# Predictions of a model fitted to DFT for real and hypothetical materials

When the Al2 Fe1 Ir3 (100) surface [P4/mmm] is calculated with ML-RPBE, the Ead of N using RPBE is -0.30 eV.